Estimated by a model fitted to DFT

We ran ML-estimated r²SCAN+rVV10 on the orthorhombic FeAl3Si2 (001)/cubic IrAs3 (100) interface (remark: this method failed a lab check: work of separation) and found that its ideal work of separation (W_sep) is 2.34 J m-2.

We ran ML-estimated r²SCAN+rVV10 on the cubic LaRu2 (111)/orthorhombic GdGaO3 (110) interface (remark: this method failed a lab check: work of separation) and found that its ideal work of separation (W_sep) is 2.49 J m-2.

When R3m CsGeI3(11-20) on F-43m TiCoSb(110) is calculated with ML-estimated r²SCAN+rVV10, the ideal work of separation (W_sep) is 1.32 J m-2.

When Al(111) on Ta-ended Ta2N(0001) (ε-Fe2N structure) is calculated with ML-estimated r²SCAN+rVV10 (remark: this method has passed no lab check, and failed one on pairs that react), the separation work is 4.35 J m-2.

We ran ML-estimated r²SCAN+rVV10 on Cr (110)/Ta2B (101) (remark: this method has passed no lab check, and failed one on pairs that react) and found that its separation work is 4.33 J m-2.

When the cubic NbRuSb (110)/cubic FeSi (110) interface is calculated with ML-estimated r²SCAN+rVV10, the ideal work of separation (W_sep) is 4.2 J m-2.

When Sc (0001)/Al-terminated Ti2AlC (0001) is calculated with ML-estimated r²SCAN+rVV10 (remark: this method has passed no lab check, and failed one on pairs that react), the separation work is 2.97 J m-2.

We ran ML-estimated r²SCAN+rVV10 on the tetragonal CoSn2 (101)/monoclinic As2Se3 (010) interface (remark: this method failed a lab check: work of separation) and found that its ideal work of separation (W_sep) is 0.41 J m-2.

We ran ML-estimated r²SCAN+rVV10 on Fm-3m KF(100) on Ima2 Ba2In2O5(100) and found that its ideal work of separation (W_sep) is 0.69 J m-2.

We ran ML-estimated r²SCAN+rVV10 on the cubic CuI (110)/orthorhombic Sr2GeSe4 (100) interface and found that its ideal work of separation (W_sep) is 0.45 J m-2.

We ran ML-estimated r²SCAN+rVV10 on the hexagonal BaAgP (0001)/trigonal Nd2O2Se (0001) interface and found that its ideal work of separation (W_sep) is 0.42 J m-2.

When P4/mcc NbTe4(110) on P-421c Pd4Se(110) is calculated with ML-estimated r²SCAN+rVV10, the ideal work of separation (W_sep) is 1.94 J m-2.

We ran ML-estimated r²SCAN+rVV10 on the orthorhombic NiB (010)/tetragonal Pt2Si (101) interface and found that its ideal work of separation (W_sep) is 2.53 J m-2.

We ran ML-estimated r²SCAN+rVV10 on the cubic TlBr (110)/tetragonal SnO2 (100) interface and found that its ideal work of separation (W_sep) is 0.52 J m-2.

We ran ML-estimated r²SCAN+rVV10 on Pbam Y4C5(010) on Pnma MgB4(100) (remark: this method failed a lab check: work of separation) and found that its ideal work of separation (W_sep) is 2.37 J m-2.

We ran ML-estimated r²SCAN+rVV10 on Fm-3m ThN(100) on P4/nmm Ba2OTe(001) (remark: this method failed a lab check: work of separation) and found that its ideal work of separation (W_sep) is 0.71 J m-2.

When the monoclinic Ta2Te3 (20-1)/rhombohedral KYS2 (0001) interface is calculated with ML-estimated r²SCAN+rVV10 (remark: this method failed a lab check: work of separation), the ideal work of separation (W_sep) is 0.29 J m-2.

We ran ML-estimated r²SCAN+rVV10 on the cubic HfN (100)/tetragonal Ta2Si (101) interface and found that its ideal work of separation (W_sep) is 3.19 J m-2.

We ran ML-estimated r²SCAN+rVV10 on R-3m Ti8C5(01-12) on F-43m CuI(110) (remark: this method failed a lab check: work of separation) and found that its ideal work of separation (W_sep) is 1.58 J m-2.

We ran ML-estimated r²SCAN+rVV10 on the orthorhombic CoB (210)/tetragonal W2B (001) interface and found that its ideal work of separation (W_sep) is 5.61 J m-2.

When Fm-3m Au(111) on Fm-3m La(100) is calculated with ML-estimated r²SCAN+rVV10, the ideal work of separation (W_sep) is 3.07 J m-2.

When the cubic LiGa (110)/orthorhombic BaCu2Se2 (001) interface is calculated with ML-estimated r²SCAN+rVV10 (remark: this method failed a lab check: work of separation), the ideal work of separation (W_sep) is 1.61 J m-2.

We ran ML-estimated r²SCAN+rVV10 on the cubic Nb3Au (100)/tetragonal In (001) interface and found that its ideal work of separation (W_sep) is 2.7 J m-2.

We ran ML-estimated r²SCAN+rVV10 on Hf (0001)/Mo-terminated SrMoO3 (001) (remark: this method has passed no lab check, and failed one on pairs that react) and found that its separation work is 3.79 J m-2.